A fitted model's guesses for materials that may not exist.

formula, space group, system, method, result
Sr₃BCNF₂, #8, -, ML-HSE06, ε_inf 3.74
Cs₂Pd₃S₄, #69, (011) slab, ML-r2SCAN+rVV10, specific surface energy 0.31 J/m²